Surrogate-model predictions

wurtzite gallium(III) nitride, Ta$_{Ga}$-Li$_{i}$ complex; estimated HSE06 hybrid DFT; binding energy (positive if they attract) (Ta_Ga(+2) + Li_i(+1) → Ta_Ga–Li_i(+3)): -0.83 eV
monoclinic HfO2 (P21/c), P on O's site next to Sr on Hf's site; ML-predicted HSE06 hybrid DFT; binding energy (positive if they attract) (P_O(+5) + Sr_Hf(0) → P_O–Sr_Hf(+5)): 3.61 eV
zinc-blende ZnSe, As$_{Zn}$-Mn$_{i}$ complex; estimated HSE06 hybrid DFT (remark: shallow levels aren't counted); transition level below conduction band (+1/0): 1.2 eV
α-calcium fluoride, Ge$_{Ca}$-Ni$_{i}$ complex; surrogate HSE06 hybrid DFT (remark: shallow levels aren't counted); transition level above valence band (0/-2): 7.47 eV